All results below come from a machine-learned surrogate that estimates what the named method would give; none is a calculation or measurement. Some random noise has been added.

With ML-estimated HSE06, the binding energy (positive if they attract) (between neutral defects) for the F–In complex (F_Te–In_Zn) in cubic TeZn is about 0.7 eV.
In the case of TiAl(101) on baddeleyite-type HfO$_2$(-111) with 7.6e14 atoms/cm² of N where the two meet (remark: this method failed a lab check: a work of adhesion's change between two substrates), the relaxed work of separation from ML-estimated r2SCAN+rVV10 is 1.55 J/m2.
With exchange and correlation described by ML-estimated r2SCAN+rVV10, the relaxed work of separation (cost per unit area of detaching the film, with the impurity on the more favourable face) for Mo(110)/Na$_2$O(111) with Mg at an areal density of 3.8 nm^-2 between film and substrate (remark: this method failed a lab check: a work of adhesion's change between two substrates) is 1.7 J/m2.
ML-estimated HSE06 predicts the pairing energy for neutral defects (positive = bound) for interstitial B next to interstitial F in 3C-SiC (F-43m) to be 2.2 eV.
The ML-estimated r2SCAN+rVV10 functional places the relaxed adhesion energy (work per area to split the interface, minimized over which surface keeps the impurity) for Nb(110) on YF$_3$(010) with 6.0 atoms of C per square nanometre where the two meet (remark: this method failed a lab check: a work of adhesion's change between two substrates) at 0.7 J/m2.
Modelling Fe(110) on ZnF$_2$(110) with Mg at a dose of 9.7e14 cm^-2 between them (remark: this method failed a lab check: a work of adhesion's change between two substrates) with ML-estimated r2SCAN+rVV10, one finds that the relaxed work of separation is 1.0 J/m2.
In ML-estimated HSE06, the binding energy (positive if they attract) (between neutral defects) associated with Al on Ge's site next to Br on Si's site in zinc-blende SiGe (F-43m, an ordered alloy) is 2.1 eV.
Our ML-estimated r²SCAN estimate of the relaxed separation work (lower of the values for leaving the impurity on the film or on the substrate) for the Ti(0001)/Ti-terminated Ti$_5$Si$_3$(10-11) junction incorporating Mn at a dose of 1.2e15 cm^-2 (remark: not checked against measurements) is 4.89 J/m2.
With exchange and correlation described by ML-estimated r2SCAN+rVV10, the relaxed work of separation for Pd(111) on SrSnO$_3$(001) with a sheet density of 1.2e15 B atoms per cm² trapped beneath the film (remark: this method failed a lab check: a work of adhesion's change between two substrates) is 2.4 J/m2.
In this work, the impurity-modified work of separation for the Au(001)/NaCl(110) stack with 9.1e14 atoms/cm² of Mn between the layers (remark: this method failed a lab check: a work of adhesion's change between two substrates) at the ML-estimated r2SCAN+rVV10 level is 0.9 J/m2.
This section concerns As substituting for Si sitting between the Ti$_2$Pd$_3$ film and the SiGe(110) surface (remark: an idealized interface), whose segregation energy (dopant energy at the best interface site minus that inside the semiconductor) in ML-estimated r²SCAN is -0.74 eV.
Property: separation energy per unit area (after relaxation, impurity kept on the side that minimizes the energy); system: an interface holding F impurities at 6.8e14 cm⁻² between La(111) and W-terminated WC(0001) (remark: this method has passed no lab check, and failed one on pairs that react); ML-estimated r2SCAN+rVV10 value: 2.4 J/m2.
Based on ML-estimated HSE06, the binding energy (positive if they attract) (between neutral defects) for the gold–germanium complex (Au_{Zr}–Ge_{Hf}) in HfZrO4 (Pc, ordered mixed crystal) is estimated at 0.2 eV.
Within the ML-estimated HSE06 approximation, the total association energy (energy released when the vacancy and all dopants come together, all species neutral) for the NSeV cluster in α-Ge takes the value 3.92 eV.
Checked the ML-estimated r²SCAN interfacial segregation energy for the YGe/Si(001) heterointerface hosting interstitial Sc (remark: an idealized interface) and got -1.65 eV.
